* BP (boron phosphide) [P6_3mc, No. 186], silicon dopant on a boron site (Si_B): ML-r2SCAN with HSE06 band edges (remark: further charges may be stable) (+/0) defect level above the top of the valence band 1.65 eV
* Cd6STe5 [P3m1, No. 156], sulfur interstitial (S_i): ML-hybrid DFT (HSE06) (remark: further charges may be stable) (+/0) defect level above the top of the valence band 0.09 eV
* Ba2SiS4 (barium thiosilicate) [Pnma, No. 62], holmium dopant on a barium site (Ho_Ba): ML-r2SCAN+rVV10 with HSE06 band edges (remark: further charges may be stable; 4f levels left out) (+/0) defect level above the top of the valence band 3.27 eV
* B14LiNaSe5Te [P4/nmm, No. 129], vacancy on the sodium sublattice (V_Na): ML-DD-RSH-CAM (remark: further charges may be stable) (+/0) defect level above the top of the valence band 0.01 eV
* AlBiO3 [R3c, No. 161], titanium dopant on an aluminum site (Ti_Al): ML-DD-RSH-CAM (remark: further charges may be stable) (+/0) defect level above the top of the valence band 3.62 eV
* AuFO [R-3, No. 148], sulfur dopant on a fluorine site (S_F): ML-r2SCAN with HSE06 band edges (remark: further charges may be stable) (+/0) defect level above the top of the valence band 1.17 eV
* PbSe (lead selenide) [Fm-3m, No. 225], lanthanum dopant on a lead site (La_Pb): ML-hybrid DFT (HSE06) (remark: further charges may be stable) (+/0) defect level above the top of the valence band 0.72 eV
* KLi3HfO4 [I41/a], interstitial O: ML-hybrid DFT (HSE06) (remark: further charges may be stable) (+/0) defect level above the top of the valence band 0.58 eV
* AgFMnSe [P4/nmm, No. 129], vacancy on the fluorine sublattice (V_F): ML-DD-RSH-CAM (remark: further charges may be stable) (+/0) defect level above the top of the valence band 1.77 eV
* Sb2Te3 (antimony telluride) [R-3m, No. 166], zirconium dopant on an antimony site (Zr_Sb): ML-r2SCAN+rVV10 with HSE06 band edges (remark: further charges may be stable) (+/0) defect level above the top of the valence band 0.42 eV
* As2Ga3InP2 [P4/nmm, No. 129], arsenic antisite on the gallium site (As_Ga): ML-r2SCAN+rVV10 with HSE06 band edges (remark: further charges may be stable) (+/0) defect level above the top of the valence band 0.75 eV
* BaZrS3 [Pnma], F on S's site: ML-hybrid DFT (HSE06) (remark: further charges may be stable) (+/0) defect level above the top of the valence band 1.81 eV
* CaSe (calcium selenide) [Fm-3m, No. 225], praseodymium dopant on a calcium site (Pr_Ca): ML-hybrid DFT (HSE06) (remark: further charges may be stable; 4f levels left out) (+/0) defect level above the top of the valence band 2.89 eV
* O8Ti3Zn2 [P6_3mc, No. 186], niobium dopant on a titanium site (Nb_Ti): ML-hybrid DFT (HSE06) (remark: further charges may be stable) (+/0) defect level above the top of the valence band 3.57 eV
* AlPSb2Sr3 [Cmce, No. 64], strontium interstitial (Sr_i): ML-DD-RSH-CAM (remark: further charges may be stable) (+/0) defect level above the top of the valence band 1.30 eV
* Mo2O9SbY [C2/c, No. 15], zirconium dopant on an yttrium site (Zr_Y): ML-hybrid DFT (HSE06) (remark: further charges may be stable) (+/0) defect level above the top of the valence band 3.18 eV
* AgCuCdGeSe4 [I-4], Sm on Ag's site: ML-hybrid DFT (HSE06) (remark: further charges may be stable; 4f levels left out) (+/0) defect level above the top of the valence band 0.75 eV
* Mg2SeTe [I-42d, No. 122], chlorine dopant on a selenium site (Cl_Se): ML-r2SCAN+rVV10 with HSE06 band edges (remark: further charges may be stable) (+/0) defect level above the top of the valence band 3.00 eV
* BeCd2Te3 [Cc, No. 9], tellurium antisite on the beryllium site (Te_Be): ML-r2SCAN+rVV10 with HSE06 band edges (remark: further charges may be stable) (+/0) defect level above the top of the valence band 0.51 eV
* SI2O6 (iodosyl sulfate) [C2/c, No. 15], interstitial lithium (Li_i): ML-r2SCAN+rVV10 with HSE06 band edges (remark: further charges may be stable) (+/0) defect level above the top of the valence band 2.20 eV
* CaN8Na4U3 [R-3m, No. 166], nitrogen antisite on the calcium site (N_Ca): ML-hybrid DFT (HSE06) (remark: further charges may be stable) (+/0) defect level above the top of the valence band 1.06 eV
* CaO5PtSi [Pbam, No. 55], calcium antisite on the silicon site (Ca_Si): ML-r2SCAN with HSE06 band edges (remark: further charges may be stable) (+/0) defect level above the top of the valence band 0.47 eV
* Al3AsP2 [P1, No. 1], aluminum antisite on the phosphorus site (Al_P): ML-r2SCAN+rVV10 with HSE06 band edges (remark: further charges may be stable) (+/0) defect level above the top of the valence band 0.94 eV
* P2Se5 (phosphorus pentaselenide) [Pnma, No. 62], iodine dopant on a selenium site (I_Se): ML-DD-RSH-CAM (remark: further charges may be stable) (+/0) defect level above the top of the valence band 1.46 eV
* Ag2CdGeTe4 [I-42m, No. 121], interstitial lithium (Li_i): ML-hybrid DFT (HSE06) (remark: further charges may be stable) (+/0) defect level above the top of the valence band 0.57 eV
* IK2O6Sc [R-3m, No. 166], scandium interstitial (Sc_i): ML-r2SCAN with HSE06 band edges (remark: further charges may be stable) (+/0) defect level above the top of the valence band 3.12 eV
* BaHfN2 [P4/nmm], Hf on Ba's site: ML-DD-RSH-CAM (remark: further charges may be stable) (+/0) defect level above the top of the valence band 2.55 eV
* CdNa2O2 [Pbcn, No. 60], vacancy on the oxygen sublattice (V_O): ML-hybrid DFT (HSE06) (remark: further charges may be stable) (+/0) defect level above the top of the valence band 1.80 eV
* Al2BaO14P4 [P-1, No. 2], magnesium dopant on an aluminum site (Mg_Al): ML-hybrid DFT (HSE06) (remark: further charges may be stable) (+/0) defect level above the top of the valence band 0.17 eV
* AgBSe2 [I-42d, No. 122], lanthanum dopant on a silver site (La_Ag): ML-r2SCAN+rVV10 with HSE06 band edges (remark: further charges may be stable) (+/0) defect level above the top of the valence band 1.72 eV
* As4Ba2LaPa [P2/m, No. 10], chromium dopant on a protactinium site (Cr_Pa): ML-hybrid DFT (HSE06) (remark: further charges may be stable) (+/0) defect level above the top of the valence band 0.01 eV
* CsO4SrTa [Pnma, No. 62], barium dopant on a cesium site (Ba_Cs): ML-r2SCAN with HSE06 band edges (remark: further charges may be stable) (+/0) defect level above the top of the valence band 5.17 eV